compound	symmetry	system	theory	result
LaCoAl3Si	Pmma, orthorhombic	(201) facet	an ML model of the study of adsorption in HSE06 (starting from r²SCAN+rVV10's structures)	CO adsorption energy (HSE06) -1.88 eV
ZnSc2CrO6	Pmc21	(001) surface	an ML model of the study of adsorption in HSE06 (starting from r²SCAN's structures)	H2O adsorption energy (HSE06) -0.94 eV
SrLi7Mg7Al7P17	P1, triclinic	(010) facet	ML-RPBE	DFT (RPBE) adsorption energy for C* 2.97 eV
Y3MgCu3	Cmcm, orthorhombic	(111) facet	ML-r2SCAN	meta-GGA (r2SCAN) adsorption energy for *F -3.19 eV
Nb2IrB2	Immm, orthorhombic	(001) facet	an ML model of the study of adsorption in HSE06 (starting from r²SCAN's structures)	CH3 adsorption energy (HSE06) -0.20 eV
Mn6Si5	Ibam, orthorhombic	(130) facet	ML-RPBE	DFT (RPBE) adsorption energy for H* -0.47 eV
La3PtBi	Cmcm	(010) surface	an ML model of the study of adsorption in HSE06+D4 (starting from r²SCAN's structures)	ΔE_ads(CO) at the HSE06-D4 level -2.05 eV
La4NiZn	P21/m, monoclinic	(10-1) facet	an ML model of the study of adsorption in HSE06 (starting from r²SCAN's structures)	OH adsorption energy (HSE06) -2.22 eV
MgRh2Zn3	P21/m	(10-1) surface	ML-RPBE	CO adsorption energy (RPBE) -1.61 eV
Na7CN2	P-3m1, trigonal	(0001) facet	an ML model of the study of adsorption in HSE06+D4 (starting from r²SCAN's structures)	ΔE_ads(H2O) at the HSE06-D4 level -0.66 eV
Y3P2	R-3m	(0001) surface	ML-r2SCAN	meta-GGA (r2SCAN) adsorption energy for *N -2.79 eV
Rb6PtSn	Amm2, orthorhombic	(100) facet	ML-r2SCAN	meta-GGA (r2SCAN) adsorption energy for *F -2.45 eV
Y3CoPdCu4Si6	Cccm, orthorhombic	(101) facet	ML-r2SCAN	r²SCAN adsorption energy of H2O -0.82 eV
V2MnFe	Fm-3m, cubic	(331) facet	ML-RPBE	DFT (RPBE) adsorption energy for O* -2.05 eV
Al(NO3)2F	R3, rhombohedral	(5-4-13) facet	an ML model of the study of adsorption in HSE06 (starting from r²SCAN's structures)	adsorption energy E_ads of H at the HSE06 level 0.12 eV
ZrTaGe4	F-43m, cubic	(111) facet	ML-r2SCAN	meta-GGA (r2SCAN) adsorption energy for *F -1.38 eV
Ti3HgCdAlBC	R-3m	(01-18) surface	ML-RPBE	DFT (RPBE) adsorption energy for N* -1.69 eV
Gd6Lu2Sc3As2O9	I-4, tetragonal	(100) facet	ML-RPBE	DFT (RPBE) adsorption energy for C* 2.33 eV
SiAgAu4	P-3m1, trigonal	(01-14) facet	an ML model of the study of adsorption in HSE06+D4 (starting from r²SCAN's structures)	ΔE_ads(HCOO) at the HSE06-D4 level -1.62 eV
Ta2NbRh2	I4/mmm, tetragonal	(001) facet	ML-r2SCAN	r²SCAN adsorption energy of H2O -0.52 eV
V7Ga2Rh3AuSe21	Pm, monoclinic	(201) facet	ML-RPBE	DFT (RPBE) adsorption energy for O* 0.55 eV
Th2C	P-31m, trigonal	(11-21) facet	ML-r2SCAN	r²SCAN adsorption energy of H2O -0.95 eV
LaAu2Sb	Pmmn, orthorhombic	(010) facet	ML-RPBE	DFT (RPBE) adsorption energy for O* -0.30 eV
Zr2ZnIn4Rh	Cm, monoclinic	(001) facet	ML-RPBE	DFT (RPBE) adsorption energy for O* -0.81 eV